These calculated values have been blurred a little, so none is exact

Formula, System, Functional, Remark, Migration enthalpy (in all three dimensions) [eV]
α-Al2O3, "Pt interstitial carrying total charge +2, unpaired electrons: 2", approximate HSE06, "If the spin changes on the way, to 0 unpaired electrons, the barrier in r2SCAN could be as low as 1.50 eV; If the spin changes on the way, to 0 unpaired electrons, the barrier in HSE06 could be as low as 1.47 eV", 2.76